Surrogate-model predictions for real and hypothetical materials (not first-principles results).

We ran ML-r2SCAN+rVV10 with HSE06 band edges on rhodium(001) on top of Sr-terminated strontium stannate (010) and found that its electron Schottky barrier is 0.63 eV.
When SrO2 (Pa-3) is calculated with ML-r2SCAN and r2SCAN+rVV10, the ε∞ is 2.88.
When the Sb3Sn–alumina interface is calculated with ML-DFT (r2SCAN) (remark: a learned potential made the glass; this method failed a lab check), the effective work function is 4.51 eV.
We ran ML-r2SCAN+rVV10 on C22H26Cl2N6Pd (I-42d) and found that its predicted bandgap is 2.76 eV.
We ran an ML model of a dielectric-dependent hybrid + SOC on the potassium niobate/LaAlxSc1−xO3 (x = 0.25) interface, pseudomorphic on KSbO3(001) (remark: this method failed a lab check) and found that its CBO (LaAl0.25Sc0.75O3 relative to KNbO3) is 3.26 eV.
When antisite W on the vanadium sublattice (W_V) in V2WSe8 (Cm) (in the growth that favours it most) is calculated with ML-r2SCAN with HSE06 band edges (remark: further charges may be stable), the defect formation energy at mid-gap is 0.64 eV.
When BaPt6B2 (P6/mmm) is calculated with ML-DFT (r2SCAN), the modulus of elasticity in shear is 43.2 GPa.
We ran ML-DFT (r2SCAN) on CaInFe9Co2Ag5 (Imm2) and found that its modulus of elasticity in shear is 39.1 GPa.
We ran ML-DFT (r2SCAN) on the neutral Ir vacancy (VIr) in Y5Ir2O12 (C2/m) (Ir-rich) and found that its E_form is 3.27 eV.
We ran ML-r2SCAN+rVV10 on Ba2PtSn (R3m) and found that its B0 is 18.2 GPa.
We ran ML-r2SCAN+rVV10 on a learned potential's paths on Se vacancy migration in Bi2Te2Se (R-3m) (ion charge: -2, path: the easiest) and found that its diffusion barrier is 1.57 eV.
We ran ML-r2SCAN+rVV10 on the 1L-WSi2N4/rhodium(110) interface and found that its energy per unit area to separate the interface into unrelaxed slabs is 0.83 J/m^2.
We ran ML-r2SCAN+rVV10 with HSE06 band edges on the LaSb5O12(10-14) [R-3m]/silicon nitride (0001) [P6_3/m] interface and found that its VBO (LaSb5O12 relative to Si3N4) is -2.00 eV.
We ran ML-DFT (r2SCAN) on amorphous Ga47Zn41Hf12 oxide (remark: a learned potential made the glass) and found that its DC dielectric constant is 13.2.
When amorphous Ga0.9Y0.1O0.91N0.39 on monolayer WS2 is calculated with ML-r2SCAN with hybrid band edges (remark: a learned potential made the glass; this method failed a lab check), the electron tunneling barrier is 0.17 eV.
When glassy BCNH (atomic ratio B:C:N:H = 8:49:14:29, 2.918 g/cm3) is calculated with ML-r2SCAN+rVV10 (remark: a learned potential made the glass), the E_form is 0.15 eV/atom.
When Cu3MoO6 (C2/c) is calculated with ML-DFT (r2SCAN), the average lattice thermal conductivity κL at 300 K without isotope scattering (Boltzmann transport equation, r2SCAN) is 2.20 W/(m·K).
We ran ML-r2SCAN+D3 on amorphous Sb29Te71 (remark: a learned potential made the glass) and found that its E_form is 0.02 eV/atom.
When a (100)-oriented Ce5Ge2Te2 surface (Cmce) is calculated with ML-DFT-PBEsol, the surface energy γ is 0.59 J/m^2.
When Mn2As2O7 (C2/c) is calculated with ML-DFT (r2SCAN), the high-frequency dielectric constant ε∞ (r2SCAN) is 3.53.
When the GaP1−xSbx (x = 0.0625)/gallium phosphide interface, pseudomorphic on Si(110) is calculated with ML-HSE06 + SOC (remark: this method failed a lab check), the VBO (GaP0.9375Sb0.0625 relative to GaP) is 0.25 eV.
We ran ML-DFT (r2SCAN) on Y2TiSiN2 (P63/mmc) and found that its ΔHf is -1.43 eV/atom.
We ran ML-HSE06 + SOC on the AlAs1−xSbx (x = 0.25)/gallium arsenide interface, pseudomorphic on InP(110) (remark: this method failed a lab check) and found that its VBO (AlAs0.75Sb0.25 relative to GaAs) is -0.31 eV.
We ran ML-HSE06 + SOC on Hg0.1875Zn0.8125S0.375Te0.625/In0.5625Ga0.4375As on InP(001) (remark: this method failed a lab check) and found that its VBO (Hg0.1875Zn0.8125S0.375Te0.625 relative to In0.5625Ga0.4375As) is -0.16 eV.
We ran ML-r2SCAN+rVV10 on Ba3Ga2Sb4 (P4_2mc) and found that its ΔHf is -0.88 eV/atom.
We ran ML-r2SCAN+rVV10 on bismuth(0001) on top of vanadium pentoxide (001) (remark: this method failed a lab check) and found that its W_sep is 0.49 J/m^2.
When a-SiO2/a-HfO2 (oxide layer: 75% Ba + 25% C) is calculated with ML-DFT (r2SCAN) (remark: a learned potential made the glass; this method failed a lab check; the HfO2 is largely crystalline), the ΔVt is -1.288 V.
When amorphous Si66Y22Al12 oxide is calculated with ML-hybrid DFT (HSE06) (remark: a learned potential made the glass), the predicted band gap including tail states is 5.86 eV.
We ran ML-r2SCAN and HSE06 on ErInO3 (Ibca) and found that its static dielectric constant ε0 is 12.1.
We ran ML-DFT (r2SCAN) on Ni3Mg (Immm) and found that its ΔHf is -0.07 eV/atom.
We ran ML-HSE06 on a learned potential's paths on O vacancy migration in K2UO4 (I4/mmm) (ion charge: -2, path: the easiest) and found that its diffusion barrier is 0.58 eV.
We ran ML-RPBE on a (112)-oriented Nd4NiGa18 surface (I4/mmm) and found that its RPBE adsorption energy of H is -0.21 eV.